{"compound": "YBiTe3", "space_group": "No. 160", "method": "ML-r2SCAN+rVV10", "r2SCAN-BTE orientationally averaged lattice thermal conductivity at 300 K in the isotopically pure limit [W/(m K)]": 2.32}
{"compound": "HfNbS2NO", "space_group": "P63", "system": "at 300 K", "method": "ML-r2SCAN meta-GGA", "isotopically pure lattice thermal conductivity [W/(m K)]": 8.3}